Estimated by a model fitted to DFT

When rock-salt NdS (100) grown on rhombohedral Ni3S2 (10-11) is calculated with ML-r2SCAN+rVV10, the work of separation is 1.9 J/m^2. When cubic Mo3Ga (110) grown on orthorhombic BeSiN2 (010) is calculated with ML-r2SCAN+rVV10 (remark: this method failed a lab check: work of separation), the work of separation is 2.9 J/m^2. We ran ML-r2SCAN+rVV10 on tetragonal WSi2 (101) grown on tetragonal Sn (110) and found that its work of separation is 2.1 J/m^2. When cubic ScAl3 (110) grown on trigonal CaCd2Sb2 (0001) is calculated with ML-r2SCAN+rVV10 (remark: this method failed a lab check: work of separation), the work of separation is 1.5 J/m^2. We ran ML-r2SCAN+rVV10 on C15 HfMo2 (100) grown on orthorhombic ScGe2 (010) and found that its work of separation is 4.6 J/m^2. When R-3m CuFeO2(01-12) on Fm-3m SrS(100) is calculated with ML-r2SCAN+rVV10, the work of separation is 0.7 J/m^2. We ran ML-r2SCAN+rVV10 on fcc Cu (100) grown on columbite CaNb2O6 (100) (remark: this method failed a lab check: work of separation) and found that its work of separation is 0.4 J/m^2. When fcc Al (110) grown on hexagonal MnAs (10-11) is calculated with ML-r2SCAN+rVV10, the work of separation is 1.9 J/m^2. When Pm-3m PdCu3(100) on P4/mmm CuAu(001) is calculated with ML-r2SCAN+rVV10, the work of separation is 3.5 J/m^2. When C15 MgCu2 (100) grown on orthorhombic NiSi (011) is calculated with ML-r2SCAN+rVV10, the work of separation is 2.9 J/m^2. We ran ML-r2SCAN+rVV10 on Td-WTe2 (001) grown on cubic PbS (100) (remark: this method failed a lab check: work of separation) and found that its work of separation is 0.3 J/m^2. We ran ML-r2SCAN+rVV10 on Bi (0001)/Ta2O5 (110) (remark: this method failed a lab check: a work of adhesion's change between two substrates) and found that its work of separation is 0.4 J/m^2. When I4/m Ti5Se4(100) on Pn-3m Ag2O(110) is calculated with ML-r2SCAN+rVV10 (remark: this method failed a lab check: work of separation), the work of separation is 1.9 J/m^2. When R-3c AlF3(01-12) on Pnma SrGd2O4(001) is calculated with ML-r2SCAN+rVV10, the work of separation is 1.1 J/m^2. When Pm-3m NbIr3(100) on I-42m Cu2HgGeS4(110) is calculated with ML-r2SCAN+rVV10 (remark: this method failed a lab check: work of separation), the work of separation is 2.9 J/m^2. When rhombohedral HgIn (01-12) grown on monoclinic TaSe3 (001) is calculated with ML-r2SCAN+rVV10, the work of separation is 0.8 J/m^2. When Fm-3m Pd(110) on Pm-3m CoAl(110) is calculated with ML-r2SCAN+rVV10, the work of separation is 4.3 J/m^2. We ran ML-r2SCAN+rVV10 on TiN (001)/S-terminated Ti2SC (0001) (remark: this method has passed no lab check, and failed one on pairs that react) and found that its work of separation is 1.6 J/m^2. When hexagonal Re (0001) grown on orthorhombic FeB (110) is calculated with ML-r2SCAN+rVV10, the work of separation is 4.6 J/m^2. We ran ML-r2SCAN+rVV10 on RuAl (110)/MgB2 (10−11) (remark: this method has passed no lab check, and failed one on pairs that react) and found that its work of separation is 3.6 J/m^2. We ran ML-r2SCAN+rVV10 on orthorhombic InS (100) grown on monoclinic Sb2AsS2 (20-1) and found that its work of separation is 0.2 J/m^2. When rhombohedral Ge4As2Te7 (0001) grown on rhombohedral InSe (0001) is calculated with ML-r2SCAN+rVV10, the work of separation is 0.3 J/m^2. We ran ML-r2SCAN+rVV10 on C2/m Pt3Si(11-1) on P63/mmc MoSe2(0001) (remark: this method failed a lab check: work of separation) and found that its work of separation is 1.2 J/m^2. We ran ML-r2SCAN+rVV10 on orthorhombic PtGe2 (010) grown on hexagonal MoN (10-10) and found that its work of separation is 2.6 J/m^2. When orthorhombic YGe3 (021) grown on cubic GaAs (110) is calculated with ML-r2SCAN+rVV10 (remark: this method failed a lab check: work of separation), the work of separation is 1.1 J/m^2. When monoclinic Gd3BiO3 (20-1) grown on monoclinic As2Te3 (100) is calculated with ML-r2SCAN+rVV10, the work of separation is 1.2 J/m^2. When hexagonal MnSb (10-10) grown on tetragonal BaTiO3 (100) is calculated with ML-r2SCAN+rVV10 (remark: this method failed a lab check: work of separation), the work of separation is 0.6 J/m^2. When cubic AuZn (110) grown on cubic InAs (110) is calculated with ML-r2SCAN+rVV10 (remark: this method failed a lab check: work of separation), the work of separation is 1.1 J/m^2. We ran ML-r2SCAN+rVV10 on tetragonal ZnP2 (001) grown on sillenite Bi12GeO20 (100) and found that its work of separation is 0.8 J/m^2. We ran ML-r2SCAN+rVV10 on orthorhombic BaZnOS (011) grown on rhombohedral NaInSe2 (01-12) and found that its work of separation is 0.6 J/m^2. When P4/mbm Nb3Si2(110) on Pm-3m PrHg(111) is calculated with ML-r2SCAN+rVV10, the work of separation is 2.8 J/m^2. We ran ML-r2SCAN+rVV10 on monoclinic V2O5 (001) grown on cubic Cs2GeF6 (111) and found that its work of separation is 0.1 J/m^2.